# ML estimates for known or invented materials

NiAl(110)–ZrC(001) (rock salt type) interface; ML-r2SCAN+rVV10 (remark: this method failed a lab check); work of separation 2.3 J/m²
tetragonal Na3BeF5 (space group I4/mcm, No. 140), (312) facet, from the bulk band edges; ML-HSE06 hybrid DFT; ionization potential 8.8 eV
amorphous Co-N-Si-H (29 at.% N, 15 at.% Si and 4 at.% H, balance Co, 2.748 g/cc); ML-r2SCAN+rVV10 (remark: a learned potential made the glass); Young's modulus 234 GPa
amorphous Ge67B33 oxynitride with 36% N; ML-r2SCAN+rVV10 (remark: a learned potential made the glass); density 3.7 g/cm³
tetragonal GaTi15O32 (space group P-4m2, No. 115); ML-r2SCAN+U; plasma frequency 0.8 eV
amorphous Se-Ge (9 at.% Ge, balance Se); ML-r2SCAN+D3 (remark: a learned potential made the glass); formation energy 0.0 eV/atom
tetragonal TaPd3 (space group I4/mmm, No. 139); ML-PBEsol + SOC; resistivity at 300 K 11 μΩ cm
AlAs/Ge0.78125Si0.21875 heterojunction on AlSb(001); ML-HSE06 + SOC (remark: this method failed a lab check); hole barrier from the first layer into the second -0.9 eV
AlSb0.3125As0.6875/Ga0.125In0.875P heterojunction on GaAs(110); ML-HSE06 + SOC (remark: this method failed a lab check); electron barrier from the first layer into the second 0.0 eV
tetragonal NdCrO4 (space group I41/amd, No. 141); ML-HSE06 hybrid DFT; electronic permittivity 3.9
tetragonal Y6Cu5Zn (space group I41md, No. 109), (112) facet; an ML model of the study of adsorption in HSE06+D4 (starting from r2SCAN's structures); adsorption energy of O by HSE06+D4 -3.0 eV
tetragonal Zr2GeAsTe2 (space group P-4m2, No. 115), (201) facet; ML-r2SCAN meta-GGA; surface energy 0.5 J/m2
Hf6C2N3 (space group P-31m); ML-HSE06 hybrid DFT; estimated band gap 0.0 eV
hexagonal Ba2Mo3As3 (space group P-6m2, No. 187), neutral barium-site vacancy, μ_Ba at the Ba-rich limit; ML-r2SCAN meta-GGA; formation energy 2.5 eV
Ag(001)–LiTaO3(11−20) (lithium niobate type) interface; ML-r2SCAN+rVV10 with HSE06 band edges; electron barrier 1.1 eV
monoclinic Mn12As3NTe6 (space group Cm, No. 8); ML-r2SCAN+rVV10 (remark: without LO-TO splitting); highest zone-center phonon 470 cm-1
monoclinic Ag4InGa (space group C2/m, No. 12), (20-1) facet; ML-r2SCAN meta-GGA; work function 4.3 eV
1L-SnS/VS2; ML-r2SCAN+rVV10; unrelaxed work of separation 0.4 J/m²
Fe-langasite Sr3Fe3TaSi2O14, temp. 300 K; ML-r2SCAN+U; isotopically pure lattice thermal conductivity 1.2 W/(m K)
β-Al0.5Ga1.5O3/β-Al1.25In0.25Ga0.5O3 on β-In0.5Ga1.5O3(−201); an ML model of a dielectric-dependent hybrid + SOC (remark: this method failed a lab check); electron barrier from the first layer into the second 0.5 eV
orthorhombic FeTi2O5 (space group Cmcm, No. 63), (130) facet; an ML model of the study of adsorption in HSE06+D4 (starting from r2SCAN's structures); adsorption energy of H by HSE06+D4 0.1 eV
tetragonal BaMn2SbP (space group I4mm, No. 107), (112) facet; ML-r2SCAN meta-GGA; surface energy 0.7 J/m2
monoclinic BaZr3O4N2 (space group C2/m, No. 12); ML-r2SCAN0; static dielectric constant 20
1L-SnO/Pd(111); ML-r2SCAN+rVV10; unrelaxed work of separation 2.3 J/m²